Estimated by a model fitted to DFT

At the ML-predicted HSE06 level, the complex formed by a Be dopant on a Hf site and a Ti dopant on a Hf site in m-HfO2 (remark: shallow levels aren't counted) shows a (-3/-2) triple acceptor level above the valence band of 4.26 eV. According to ML-estimated HSE06, the complex formed by Ag at a substitutional site and Pt at a substitutional site in diamond cubic Si (remark: shallow levels aren't counted) has a (-1/0) acceptor level above the valence band of 0.62 eV. At the ML-HSE06 level, Cd on Ga's site next to Zn on Ga's site in wurtzite GaN (P63mc) (remark: shallow levels aren't counted) shows a (0/+1) donor level above the valence band of 0.08 eV. At the ML-estimated HSE06 level, Be on Al's site next to Fe on Al's site in α-Al2O3 (R-3c) (remark: shallow levels aren't counted) shows a (+2/+3) triple donor level above the valence band of 0.04 eV. At the ML-predicted HSE06 level, the complex formed by a Mg dopant on a Si site and Si on the C site in 4H-SiC (remark: shallow levels aren't counted) shows a (-2/-1) double acceptor level above the valence band of 2.17 eV. At the ML-predicted HSE06 level, the complex formed by a Nb dopant on a Zr site and a Zr interstitial in monoclinic ZrO2 (remark: shallow levels aren't counted) shows a (+3/+4) transition level above the valence band of 2.95 eV.